Task: estimate the ML-r2SCAN+rVV10 result for Y4Ag3SbSe6 in R-3m.
Answer: shear modulus 24 GPa

Q: What does ML-r2SCAN+rVV10 give for the (11-1) surface of LuMgO2(O2) in Cm?
A: The surface energy is 1.0 J/m2.

Q: What does ML-r2SCAN give for amorphous Al87Si9Hf4 oxynitride with 16% N (remark: a learned potential made the glass)?
A: The static dielectric constant is 9.

Q: What does ML-r2SCAN give for YIrSi in P4/nmm?
A: The shear modulus is 80 GPa.

Task: estimate the ML-r2SCAN result for amorphous Co58Ta25Ni17 (remark: a learned potential made the glass).
Answer: density 11.9 g/cm³

Q: What does ML-r2SCAN give for the AlGeCN(010) surface in #29?
A: The ionization energy is 5.4 eV.

Task: estimate the ML-r2SCAN result for Hf2Si3Sn3O16 in P2/c.
Answer: hole mass 5 m_e

Task: estimate the ML-HSE06 result for amorphous Ge18As20Se36Te26 (remark: a learned potential made the glass).
Answer: predicted gap without tail states 1.8 eV

Task: estimate the ML-r2SCAN result for Sr2Zn2AsPO in #8 (remark: without LO-TO splitting).
Answer: highest zone-center phonon frequency 445 cm-1

Q: What does ML-r2SCAN give for amorphous Cu69Ta19Zr7Bi5 oxide (remark: a learned potential made the glass)?
A: The static dielectric constant is 18.

Task: estimate the ML-r2SCAN+rVV10 with HSE06 band edges result for F-43m GaAs(110) deposited on P-3m1 HfS2(0001).
Answer: valence offset (film less substrate) 1.5 eV

Q: What does ML-r2SCAN give for the Sr4Bi2Se(111) surface in #55?
A: The surface energy is 0.5 J/m2.

Task: estimate the ML-r2SCAN+rVV10 result for the LiCu2PSe4(001) surface in #121.
Answer: ionization energy 5.1 eV

Q: What does ML-HSE06 + SOC give for the In0.625Al0.25Ga0.125As–In0.4375Al0.4375Ga0.125As heterointerface, coherently strained to (001)-oriented InP (remark: this method failed a lab check)?
A: The hole barrier from the first layer into the second is 0.1 eV.

Task: estimate the ML-r2SCAN+U result for the C9H7Br2NO2(001) surface in #9.
Answer: surface energy 0.1 J/m2

Task: estimate the ML-r2SCAN+rVV10 result for RuMo2Se4 in #1 (remark: without LO-TO splitting).
Answer: highest zone-center phonon frequency 327 cm-1

Task: estimate the ML-HSE06 result for a tantalum-on-phosphorus antisite in BiTa3(PO4)6 in #146 (remark: further charges may be stable).
Answer: transition level above valence band (+1/0) 1.6 eV

Q: What does ML-HSE06 + SOC give for the InxAl1−xAs (x = 0.4375)–InAs1−xPx (x = 0.1875) heterointerface, coherently strained to (001)-oriented InP (remark: this method failed a lab check)?
A: The hole barrier from the first layer into the second is -0.3 eV.

Task: estimate the ML-r2SCAN result for the Ru2MnGa(111) surface in #225.
Answer: surface energy 2.9 J/m2

Task: estimate the ML-r2SCAN result for amorphous Si74B18Al8 oxide (remark: a learned potential made the glass).
Answer: static dielectric constant 3.8

Q: What does ML-r2SCAN+rVV10 with HSE06 band edges give for Rh(111) on CeO2(111) (fluorite structure)?
A: The electron barrier is 0.9 eV.

Task: estimate the ML-r2SCAN+rVV10 result for the Pb2ReF8(010) surface in #2.
Answer: surface energy 0.4 J/m2

Q: What does ML-r2SCAN and HSE06 give for CuMg2Ta2O8 in #14?
A: The static dielectric constant is 16.

Task: estimate the ML-r2SCAN with HSE06 band edges result for an oxygen-site vacancy in ZnAl10O16 in #8 (defect formation energy minimized over growth conditions) (remark: further charges may be stable).
Answer: formation energy with Fermi level in mid gap 2.3 eV